1. amorphous Hf–Zr–P–Al–O (17.8 at.% Hf, 9.2 at.% Zr, 4 at.% P, 2 at.% Al and 67 at.% O): ML-r²SCAN+rVV10 (remark: a learned potential made the glass) ΔE_form -3.53 eV/atom
2. amorphous LaGeBN (atomic ratio La:Ge:B:N = 3:62:27:8): ML-r²SCAN (remark: a learned potential made the glass) ΔE_form 0.06 eV/atom
3. amorphous Si–Zr–Al–O (13.3 at.% Si, 11.6 at.% Zr, 10.2 at.% Al and 65 at.% O): ML-r²SCAN+rVV10 (remark: a learned potential made the glass) ΔE_form -3.23 eV/atom
4. amorphous Ti48Sb41Hf11 oxide: ML-r²SCAN+rVV10 (remark: a learned potential made the glass) ΔE_form -2.59 eV/atom
5. amorphous TiN (atomic ratio Ti:N = 51:49): ML-r²SCAN (remark: a learned potential made the glass) ΔE_form -1.53 eV/atom
6. amorphous Si–K–Ti–O (30 at.% Si, 3.1 at.% K, 1.7 at.% Ti and 65.1 at.% O): ML-r²SCAN+rVV10 (remark: a learned potential made the glass) ΔE_form -2.97 eV/atom
7. amorphous Al84Ti16 oxide: ML-r²SCAN+rVV10 (remark: a learned potential made the glass) ΔE_form -3.25 eV/atom
8. amorphous FeLaSbTe (atomic ratio Fe:La:Sb:Te = 23:2:6:69): ML-r²SCAN+rVV10 (remark: a learned potential made the glass) ΔE_form -0.05 eV/atom